Estimates from a network trained on simulations for real and hypothetical materials.

trigonal BaZnOsO6 (No. 149) was studied in ML-r2SCAN meta-GGA, where its mean electron effective mass equals 1.3 electron masses.

Within ML-r2SCAN meta-GGA, monoclinic RbK2ZrF7 (No. 8) is found to have a mean electron effective mass of 1.0 electron masses.

Within ML-r2SCAN+rVV10, trigonal CsYSnH6 (No. 149) is found to have a mean electron effective mass of 0.7 electron masses.

Within ML-r2SCAN+U+rVV10, triclinic MgTi2CoSb2O7F2 (No. 2) is found to have a mean electron effective mass of 3 electron masses.

K3Rb2LiF9 (P-1) was studied in ML-r2SCAN meta-GGA, where its mean electron effective mass equals 19 electron masses.

orthorhombic YHTe (No. 61) was studied in ML-r2SCAN meta-GGA, where its mean electron effective mass equals 0.6 electron masses.

Within ML-r2SCAN meta-GGA, triclinic Tl3Ag(PO4)2 (No. 2) is found to have a mean electron effective mass of 0.8 electron masses.

monoclinic Ba2Cu(PO4)2 (No. 4) was studied in ML-r2SCAN meta-GGA, where its mean electron effective mass equals 18 electron masses.

NaTa3O8 (C2/c) was studied in ML-r2SCAN meta-GGA, where its mean electron effective mass equals 1.4 electron masses.

triclinic B14H12Sr5 (No. 2) was studied in ML-r2SCAN+rVV10, where its mean electron effective mass equals 1.5 electron masses.

Within ML-r2SCAN+rVV10, monoclinic RbGeI2Br (No. 8) is found to have a mean electron effective mass of 0.20 electron masses.

Within ML-r2SCAN meta-GGA, triclinic Li2YS3 (No. 2) is found to have a mean electron effective mass of 0.7 electron masses.

cubic LiTl2InF6 (No. 225) was studied in ML-r2SCAN meta-GGA, where its mean electron effective mass equals 0.6 electron masses.

Fe2TlAlSe4 (I-42m) was studied in ML-r2SCAN meta-GGA, where its mean electron effective mass equals 3 electron masses.

Within ML-r2SCAN meta-GGA, monoclinic FrP4S8IO11 (No. 12) is found to have a mean electron effective mass of 9 electron masses.

Within ML-r2SCAN+U, triclinic Sc2Fe2Mo3O12 (No. 2) is found to have a mean electron effective mass of 5 electron masses.